Approximate values from a learned model for materials that may not exist (not calculations)

- Al2GaP3(001) (space group I-4m2, tetragonal): ML-r2SCAN surface energy 1.23 J/m2
- hafnium (space group P63/mmc, hexagonal), single yttrium impurity atom: ML-r2SCAN heat of solution from its element 0.64 eV
- lanthanum chromite(010) (space group Pnma, orthorhombic), from the bulk band edges: ML-r2SCAN+U ionization energy 4.67 eV
- 1L-GaS/NiSi2 (110): ML-r2SCAN+rVV10 with HSE06 band edges (remark: this method failed a lab check) electron barrier 1.08 eV
- BeTiN2 (space group R-3m, rhombohedral): ML-r2SCAN (remark: without LO-TO splitting) top optical phonon 750 cm-1
- SrScO2Br (space group Cmcm, orthorhombic), Zr-on-Sc substitution (Zr_Sc): ML-HSE06 (remark: further charges may be stable) transition level above valence band (+1/0) 4.70 eV
- BiAs3PS8 (space group Cmmm, orthorhombic): ML-r2SCAN+rVV10 predicted band gap 0.07 eV
- a-SiO2/a-HfO2 (oxide layer: 75% Yb + 25% Mo): ML-r2SCAN (remark: a learned potential made the glass; this method failed a lab check; the HfO2 is largely crystalline) threshold shift -0.145 V
- TiV2Ga3 (space group Cmmm, orthorhombic): ML-r2SCAN shear modulus 79 GPa
- Ac2MgZrTe6 (space group P21/c, monoclinic): ML-r2SCAN+rVV10 energy of formation -1.46 eV/atom
- Hf in hcp Co at 700 K: ML-r2SCAN free energy of segregation to grain boundaries -0.67 eV
- Na6TeMo6O23 (space group P-1, triclinic): ML-r2SCAN+rVV10 bulk modulus 48.3 GPa
- melt-quenched amorphous Ga5Sb18Se64S13: ML-r2SCAN with HSE06's shift (remark: a learned potential made the glass; this method failed a lab check) predicted Tauc gap 1.32 eV
- melt-quenched amorphous 79.5SiO2·12Al2O3·8.4La2O3: ML-HSE06 (remark: a learned potential made the glass) predicted gap with tail states 5.72 eV
- CaGeN2 (001) deposited on Sr2TiO4 (001), lattice match 2: ML-r2SCAN+rVV10 with HSE06 band edges valence offset (film less substrate) 1.66 eV
- BaZn3S4 (space group I-42m, tetragonal): ML-r2SCAN+rVV10 mean lattice thermal conductivity with one isotope of each element at 300 K by the Boltzmann equation in r2SCAN 2.30 W/(m K)